ML estimates for real and hypothetical materials (not simulated directly).

ML-r2SCAN+rVV10 with HSE06 band edges gives Pbcm PbO(100) on P3221 SiO2(01-11), fit 3 a VBM of PbO relative to SiO$_{2}$ of 3.55 eV. ML-r²SCAN gives hafnium trialuminide (HfAl$_{3}$) [P6$_{3}$/mmc] a room-temperature resistivity of 12.3 micro-ohm cm. ML-r²SCAN gives the (001) facet of SrAu$_{2}$Si$_{2}$ [I4/mmm] a hydrogen adsorption energy calculated with the r²SCAN functional of -0.33 eV. ML-GGA-PBEsol predicts that Li$_{3}$Al$_{6}$InGa$_{4}$Ru$_{3}$ [I$\bar{4}$m2] has an E$_{f}$ of -0.41 eV per atom. ML-r2SCAN+rVV10 gives the neutral Vac$_{Se}$ defect in Li$_{4}$GeSe$_{4}$ [Pnma] (at the Se-rich extreme) a ΔE$_{f}$ of 1.76 eV. ML-r2SCAN with HSE06 band edges predicts that the ScSe/AlP(001) interface (remark: this method failed a lab check) has a φ$_{Bn}$ of 0.62 eV. ML-r²SCAN gives DyBe$_{6}$C$_{4}$ [R$\bar{3}$m] a room-temperature resistivity of 14.5 micro-ohm cm. ML-r2SCAN with HSE06 band edges predicts that the Al$_{Cu}$ defect in Cu$_{3}$VS$_{4}$ [P$\bar{4}$3m] (remark: further charges may be stable) has a transition level ε(0/+) measured from the VBM of 1.08 eV. ML-r2SCAN+rVV10 with HSE06 band edges gives the C$_{i}$ defect in Be$_{4}$SSe$_{3}$ [Pmm2] (growth conditions giving the lowest defect formation energy) (remark: further charges may be stable) a formation energy ΔE$_{f}$ with the Fermi level at the center of the bandgap of 4.61 eV. ML-r2SCAN+rVV10 predicts that the (010) facet of La$_{5}$RuCu$_{2}$ [Pbam] has a vacuum work function of 2.76 eV. ML-r²SCAN predicts that NaBi$_{4}$AuO$_{8}$ [Cmmm] has an electronic dielectric constant of 5.98. ML-r²SCAN gives a-Fe–Ge–B (66 at.% Fe, 16 at.% Ge and 18 at.% B) (remark: a learned potential made the glass) an energy of formation ΔE$_{f}$ of 0.04 eV per atom. ML-r²SCAN gives a crystalline TcW gate electrode on a-HfSiO$_{4}$ (remark: a learned potential made the glass) an ideal work of separation with unrelaxed surfaces of 1.75 J/m^2. ML-r²SCAN gives SrMg2Al2N4 [Cm] (at 300 K) a lattice contribution to thermal conductivity in the isotopically pure limit of 13.0 W/m-K. ML-r²SCAN gives the interchange of one Hg atom and one Sb atom in SbEr$_{3}$Hg$_{2}$ [Cmmm] (charge: 0) a ΔE for site exchange of a nearby atom pair of 0.42 eV. ML-HSE predicts that CsKHgSbHS$_{4}$ [P$\bar{1}$] has an electronic dielectric constant of 4.24. ML-r²SCAN gives (Pb,Te)O$_{x}$-inserted amorphous SiO$_{2}$/HfO$_{2}$ (inserted cations: 75% Pb, 25% Te) (remark: a learned potential made the glass; this method failed a lab check; the HfO2 is largely crystalline) a shift in threshold voltage of -0.854 V. ML-r2SCAN+U gives LiCrCu$_{10}$GeO$_{12}$ [Fdd2] an electronic dielectric constant of 6.07. ML-r2SCAN+rVV10 predicts that amorphous Ge49Sn13Se27Te11 (remark: a learned potential made the glass) has an energy of formation ΔE$_{f}$ of -0.06 eV per atom. ML-r²SCAN predicts that the (0001) facet of AgZnCl$_{3}$ [R$\bar{3}$] has an ionization energy of 7.07 eV. ML-r²SCAN predicts that InP3 on BP(001) has an interfacial energy per unit area (γ$_{int}$) of 1.10 J/m^2. ML-r2SCAN+rVV10 predicts that the (100) facet of CaB$_{2}$S$_{4}$ [P2$_{1}$/c] (from the bulk band edges) has an ionization energy of 5.71 eV. ML-HSE predicts that LaCr$_{3}$Re$_{4}$O$_{12}$ [Im$\bar{3}$] has an estimated band-gap energy of 0.54 eV. ML-r2SCAN+rVV10 gives a film of TiRu(111) on InSbS$_{3}$(001) (remark: this method failed a lab check) a work of separation W$_{sep}$ of 2.87 J/m^2.